Rough figures, taken from calculations and perturbed at random.

Evaluating the hole barrier from AlSb into BeO for the F-43m AlSb(110)/P6$_{3}$mc BeO(11-20) heterointerface with approximate r²SCAN+rVV10 with HSE06 band edges gives about 4.42 eV.
In this work, the binding energy of the complex (isolated defects minus complex) for n-type limit, E$_{F}$ = E$_{c}$ for a Be substitutional on Al paired with an Y substitutional on Al in aluminium nitride at the approximate HSE06 level is -0.13 eV.
For the P4$_{1}$2$_{1}$2 TeO$_{2}$(100)/P2/c ScTaO$_{4}$(010) heterointerface, approximate r²SCAN+rVV10 with HSE06 band edges gives the electron barrier from ScTaO$_{4}$ into TeO$_{2}$ as about -0.8 eV.
Result for a Σ19(116) grain boundary in W with substitutional Cl at the loose site, approximate r²SCAN (Ansatz, on a learned potential's structure, coarse mesh) level, ΔE$_{seg}$ per defect: -3.2 eV.
The migration energy along [0 0 1] that approximate r²SCAN assigns to interstitial Cl (Cl$_\text{i}$) diffusion in α-quartz germanium oxide (1+ charge state) is 0.72 eV.
For the ΔE$_{seg}$ (Si$_{0.75}$Ge$_{0.25}$ bulk → interface) of Ga replacing Ge or Si at the interface between Si$_{0.75}$Ge$_{0.25}$ and the Si(001) substrate (areal density 1.69 × 10¹⁴ cm⁻²) (remark: the alloy is an ordered stand-in), approximate r²SCAN yields about 0.1 eV.
The approximate HSE06 data give the migration energy in the (0 0 1) plane for diffusion of the Cl$_\text{O}$-Vac$_\text{O}$ complex in corundum aluminium oxide (1+ charge state) (remark: At the highest saddle the closed shell isn't the lowest electronic state) as about 4.9 eV.
The hole barrier from Si$_{0.96875}$Sn$_{0.03125}$ into Si$_{0.46875}$Ge$_{0.53125}$ that approximate HSE06+SOC assigns to the interface of SiSn (Sn fraction 0.03125) with SiGe (Ge fraction 0.53125), (001) orientation, at the in-plane lattice constant of Si is about -0.45 eV.
System: a Σ17(530) GB in Cu with C occupying interstitial position 1; functional: approximate r²SCAN (Ansatz, on a learned potential's structure, mesh ang: 45); ΔE$_{seg}$ per defect: about -0.40 eV.
Based on approximate r²SCAN+rVV10 with HSE06 band edges, the hole barrier from BiVO$_{4}$ into SiO$_{2}$ for the C2/c BiVO$_{4}$(010)/I-42d SiO$_{2}$(110) heterointerface is estimated at 1.71 eV.
Approximate HSE06+SOC predicts the hole barrier from In$_{0.625}$Ga$_{0.375}$As$_{0.25}$P$_{0.75}$ into In$_{0.5}$Ga$_{0.5}$As$_{0.875}$Sb$_{0.125}$ for the interface of In$_{0.625}$Ga$_{0.375}$As$_{0.25}$P$_{0.75}$ with In$_{0.5}$Ga$_{0.5}$As$_{0.875}$Sb$_{0.125}$, (001) orientation, at the in-plane lattice constant of InP to be -0.33 eV.
The approximate r²SCAN+rVV10 with HSE06 band edges value of the electron barrier from InGaP$_{2}$ into InGaO$_{3}$ for the P6$_{3}$/mmc InGaO$_{3}$(11-20)/P-4m2 InGaP$_{2}$(100) [zincblende (110)] heterointerface is about -1.11 eV.
The approximate HSE06 value of the change in band lineup (InAs minus GaSb) for substitutional Al on the Ga site at the InAs/GaSb(001) interface (areal density 1.33 × 10¹⁴ cm⁻²) is about -0.01 eV.
